Os(0001) on ZrO2(100) (polar orthorhombic hafnia structure) was studied in ML-r²SCAN+rVV10 (remark: this method failed a lab check), where its W$_{sep}$ equals 1.77 J m⁻². Within ML-r²SCAN+rVV10, CuPd(110) on V-ended V3Si(001) (A15 structure) (remark: this method failed a lab check) is found to have a W$_{sep}$ of 4.09 J m⁻². Within ML-r²SCAN+rVV10, a Ba(110)/Ti-terminated TiB$_2$(0001) (aluminium diboride type) stack (remark: this method failed a lab check) is found to have a W$_{sep}$ of 1.90 J m⁻². a Cu(111)/PbWO$_4$(001) (scheelite type) stack was studied in ML-r²SCAN+rVV10 (remark: this method failed a lab check), where its W$_{sep}$ equals 0.65 J m⁻². Within ML-r²SCAN+rVV10, a Bi(0001)/WO$_2$(111) (tugarinovite type) stack (remark: this method failed a lab check) is found to have a W$_{sep}$ of 0.63 J m⁻². Within ML-r²SCAN+rVV10, a Ru(0001)/Si-terminated Ti$_3$SiC$_2$(0001) (312 MAX type) stack (remark: this method failed a lab check) is found to have a W$_{sep}$ of 4.85 J m⁻². Within ML-r²SCAN+rVV10, a Cd(0001)/B-terminated Ta$_2$B(001) (CuAl2 type) stack (remark: this method failed a lab check) is found to have a W$_{sep}$ of 1.95 J m⁻². Within ML-r²SCAN+rVV10, a Fe(110)/Ta$_2$B(101) (CuAl2 type) stack (remark: this method failed a lab check) is found to have a W$_{sep}$ of 4.61 J m⁻². Au(001) on Li2SiO3(100) (lithium metasilicate structure) was studied in ML-r²SCAN+rVV10 (remark: this method failed a lab check), where its W$_{sep}$ equals 0.51 J m⁻². Within ML-r²SCAN+rVV10, CuAu(101) on Nb-ended Nb2AlC(0001) (211 MAX structure) (remark: this method failed a lab check) is found to have a W$_{sep}$ of 4.12 J m⁻². K(110) on Mo2C(111) (ζ-Fe2N structure) was studied in ML-r²SCAN+rVV10 (remark: this method failed a lab check), where its W$_{sep}$ equals 1.15 J m⁻². a Ta(110)/Al-terminated Nb$_2$AlC(0001) (211 MAX type) stack was studied in ML-r²SCAN+rVV10 (remark: this method failed a lab check), where its W$_{sep}$ equals 4.31 J m⁻². Within ML-r²SCAN+rVV10, Pb(001) on MoB(112) (α-MoB structure) (remark: this method failed a lab check) is found to have a W$_{sep}$ of 1.61 J m⁻². Within ML-r²SCAN+rVV10, NiAl(110) on TiAl-ended Ti3AlN(001) (antiperovskite structure) (remark: this method failed a lab check) is found to have a W$_{sep}$ of 3.04 J m⁻². a Sb(0001)/N-terminated Ti$_3$AlN(111) (antiperovskite type) stack was studied in ML-r²SCAN+rVV10 (remark: this method failed a lab check), where its W$_{sep}$ equals 1.03 J m⁻². Within ML-r²SCAN+rVV10, Ir(111) on SrMoO4(001) (scheelite structure) (remark: this method failed a lab check) is found to have a W$_{sep}$ of 0.78 J m⁻². a Zn(0001)/MgAl$_2$O$_4$(001) (spinel type) stack was studied in ML-r²SCAN+rVV10 (remark: this method failed a lab check), where its W$_{sep}$ equals 0.49 J m⁻². a Sb(0001)/Ni$_2$Si(210) (Co2Si type) stack was studied in ML-r²SCAN+rVV10 (remark: this method failed a lab check), where its W$_{sep}$ equals 1.30 J m⁻². Within ML-r²SCAN+rVV10, a Pb(001)/OsO$_2$(110) (rutile type) stack (remark: this method failed a lab check) is found to have a W$_{sep}$ of 1.52 J m⁻². a Pd(001)/NiSi(111) (MnP type) stack was studied in ML-r²SCAN+rVV10 (remark: this method failed a lab check), where its W$_{sep}$ equals 4.16 J m⁻². an Al$_3$Sc(111)/Ni$_2$B(112) (CuAl2 type) stack was studied in ML-r²SCAN+rVV10 (remark: this method failed a lab check), where its W$_{sep}$ equals 3.67 J m⁻². Within ML-r²SCAN+rVV10, Ga(010) on PtSi(011) (MnP structure) (remark: this method failed a lab check) is found to have a W$_{sep}$ of 2.07 J m⁻². Within ML-r²SCAN+rVV10, a Pb(001)/NiSi$_2$(111) (fluorite type) stack (remark: this method failed a lab check) is found to have a W$_{sep}$ of 1.15 J m⁻². Cr(110) on S-ended Ti2SC(0001) (211 MAX structure) was studied in ML-r²SCAN+rVV10 (remark: this method failed a lab check), where its W$_{sep}$ equals 3.01 J m⁻². a Mo(110)/YB$_6$(111) (calcium hexaboride type) stack was studied in ML-r²SCAN+rVV10 (remark: this method failed a lab check), where its W$_{sep}$ equals 3.42 J m⁻². Within ML-r²SCAN+rVV10, Mo(110) on AlN(11−20) (wurtzite structure) (remark: this method failed a lab check) is found to have a W$_{sep}$ of 2.63 J m⁻². Pt3Sn(111) on LiF(110) (rock salt structure) was studied in ML-r²SCAN+rVV10 (remark: this method failed a lab check), where its W$_{sep}$ equals 0.57 J m⁻². Within ML-r²SCAN+rVV10, a Pt(111)/TaN(001) (rock salt structure) stack (remark: this method failed a lab check) is found to have a W$_{sep}$ of 4.21 J m⁻². Within ML-r²SCAN+rVV10, a Sr(111)/HfSiO$_4$(101) (zircon type) stack (remark: this method failed a lab check) is found to have a W$_{sep}$ of 1.46 J m⁻². a Pd(111)/HfC(001) (rock salt type) stack was studied in ML-r²SCAN+rVV10 (remark: this method failed a lab check), where its W$_{sep}$ equals 3.27 J m⁻². a Ru(0001)/CaZrO$_3$(001) (orthorhombic perovskite type) stack was studied in ML-r²SCAN+rVV10 (remark: this method failed a lab check), where its W$_{sep}$ equals 1.63 J m⁻². a Tl(0001)/ZnGa$_2$O$_4$(001) (spinel type) stack was studied in ML-r²SCAN+rVV10 (remark: this method failed a lab check), where its W$_{sep}$ equals 0.72 J m⁻².